amorphous Ge0.56Te0.4S0.04 | ML-r2SCAN meta-GGA (remark: a learned potential made the glass) | static dielectric constant 30.1
amorphous S0.63As0.19Ga0.09Si0.09 | ML-HSE06 hybrid DFT (remark: a learned potential made the glass) | estimated gap without tail states 2.75 eV
I4/mcm BaTe2(101) on Fd-3m C(111), fit 2 | ML-r²SCAN+rVV10 with HSE06 band edges | valence offset (film less substrate) 1.39 eV
La2O2S(0001) with a NbP(101) overlayer, lattice match 2 | ML-r²SCAN+rVV10 with HSE06 band edges (remark: this method failed a lab check) | electron barrier 1.22 eV
trigonal Bi2PdGa2 (P-3m1), (0001) facet | ML-r2SCAN meta-GGA | work function 4.08 eV
orthorhombic MgNb2O6 (Pbcn), Pt_{Nb}, Δμ at the growth limit of lowest defect ΔHf | ML-r²SCAN with HSE06 band edges (remark: further charges may be stable) | formation energy with Fermi level in mid gap 0.68 eV
tetragonal Fe4Ga3Os2 (P4/mmm), neutral v_{Ga}, under gallium-rich conditions | ML-r2SCAN meta-GGA | formation energy 1.29 eV
orthorhombic KAg2TaTe4 (Ama2) | ML-r²SCAN+rVV10 | hole mass 0.72 m_e
monoclinic K2Mg3H8 (C2/m) | ML-r2SCAN meta-GGA | hole mass 1.89 m_e
InGaSb2(001) [zincblende (100)] with a TaC(100) overlayer | ML-r²SCAN+rVV10 with HSE06 band edges (remark: this method failed a lab check) | electron barrier 0.15 eV
orthorhombic HgCd2S3 (Cmc21), neutral v_{S}, under sulfur-rich conditions | ML-r2SCAN meta-GGA | formation energy 1.93 eV
amorphous La65N35 oxide | ML-r2SCAN meta-GGA (remark: a learned potential made the glass) | static dielectric constant 19.9